Estimates from a network trained on simulations

Task: estimate the ML-HSE06 result for the (022̄1) surface plane of AlAuF₆ [R3̄, no. 148] (from the bulk band edges).
Answer: electron affinity 7.30 eV

Q: What does ML-r²SCAN+U shifted to the HSE06 gap give for Ag₂ScPaO₆ [P1, no. 1]?
A: The direct absorption at 589 nm is 19.2 per μm.

Q: What does ML-r²SCAN give for LaPtLiGe₂ [I4̄m2, no. 119]?
A: The Poisson ratio is 0.260.

Q: What does ML-r²SCAN give for Pt2SnSi [Pmmn]?
A: The lowest plasmon is 17.8 eV.